Learned estimates of DFT results for possibly hypothetical materials (not calculations)

* (10$\bar{1}$0)-oriented Al$_9$Si$_3$Ge$_4$W$_8$ surface in P6$_3$/m, no. 176: ML-RPBE ΔE_H (RPBE) -0.6 eV
* AlBeBS$_4$ in I$\bar{4}$, no. 82: ML-r2SCAN meta-GGA electronic dielectric permittivity ε$_{el}$ (r2SCAN meta-GGA) 5.1
* (0 0 1)-oriented Zr$_2$HfN$_4$ surface in Cmcm, no. 63: ML-r2SCAN meta-GGA ionisation energy 5.5 eV
* P$_2$OS$_2$ in P2$_1$/c, no. 14, antisite oxygen on the phosphorus sublattice (O$_\text{P}$): ML-HSE06 hybrid DFT (remark: further charges may be stable) trap level E$_t$ − E$_v$ (0/-) 1.4 eV
* (1 1 $\bar{1}$)-oriented BaRb$_6$Si$_8$O$_{20}$ surface in Pm, no. 6: ML-r2SCAN meta-GGA ionisation energy 4.3 eV
* CsO(010)/TaRuSb(100): ML-r2SCAN+rVV10 (remark: this method failed a lab check) work of separation 1.3 J m-2
* Sn3Ta on amorphous Al2O3: ML-r2SCAN meta-GGA (remark: a learned potential made the glass; this method failed a lab check) effective metal work function 4.4 eV
* VU$_2$ in P6/mmm, no. 191: ML-r2SCAN meta-GGA room-temperature resistivity 54 uOhm cm
* glassy Ni$_{0.77}$Zr$_{0.13}$N$_{0.1}$: ML-r2SCAN meta-GGA (remark: a learned potential made the glass; the modulus is about 15% above a fully relaxed glass's) Young's modulus 122 GPa
* FeMo$_4$As$_6$O$_{24}$ in P$\bar{1}$, no. 2: ML-HSE06 hybrid DFT electronic dielectric constant 3.9
* Ba1 Ca2 Se4 Sr1 in P31m, #157, at 300 K: ML-r2SCAN+rVV10 lattice thermal conductivity κ$_l$ in the absence of isotopic disorder 4 W m-1 K-1
* Zr$_6$CsO$_{11}$N in C2/c, no. 15: ML-HSE06 hybrid DFT predicted E$_{gap}$ 4.6 eV
* InPt$_4$Sc in F$\bar{4}$3m, no. 216: ML-r2SCAN meta-GGA plasma frequency 3.8 eV
* glassy Sn$_{0.65}$Zn$_{0.2}$Ga$_{0.15}$O$_{1.725}$: ML-r2SCAN with HSE06's shift (remark: a learned potential made the glass; this method failed a lab check) predicted Tauc optical gap 2.3 eV
* BaCu2GeS4 in P3121, Sb on Ge's site, in the growth that favours it most: ML-r2SCAN with HSE06 band edges (remark: further charges may be stable) defect formation enthalpy with the Fermi energy at midgap 1.2 eV
* InAs$_{1-x}$P$_x$ (x = 0.125)/In$_x$Al$_{1-x}$Sb (x = 0.375) heterojunction on a (001) In$_{0.875}$Al$_{0.125}$As substrate: ML-HSE06 + spin-orbit coupling (remark: this method failed a lab check) barrier height for holes going from the first layer to the second layer -0.6 eV